Estimated by a model fitted to DFT

Os(0001)/LiYF4(101) interface; estimated r2SCAN+rVV10 (remark: this method failed a lab check: a work of adhesion's change between two substrates); interfacial work of separation 0.6 J m-2
P63/mmc Hf(10-11) on R3m GeTe(11-20); estimated r2SCAN+rVV10 (remark: this method failed a lab check: work of separation); interfacial work of separation 2.6 J m-2
Ti2InN(0001) [P6_3/mmc] on a TmTl(110) [Pm-3m] substrate; estimated r2SCAN+rVV10; interfacial work of separation 3 J m-2
Sb(0001) [R-3m] on a NiSb2(010) [Pnnm] substrate; estimated r2SCAN+rVV10; interfacial work of separation 0.5 J m-2
Fd-3m TiW(100) [bcc (100)] on Fd-3m LiGa(100); estimated r2SCAN+rVV10; interfacial work of separation 3.1 J m-2
I4/mmm TiGa3(112) on Pm-3n Nb3Sn(110); estimated r2SCAN+rVV10; interfacial work of separation 4.2 J m-2
Ir(111) [Fm-3m] on a ScS(100) [Fm-3m] substrate; estimated r2SCAN+rVV10; interfacial work of separation 2.9 J m-2
Sn(100) [I4_1/amd] on a Cs2TeBr6(111) [Fm-3m] substrate; estimated r2SCAN+rVV10 (remark: this method failed a lab check: work of separation); interfacial work of separation 0.3 J m-2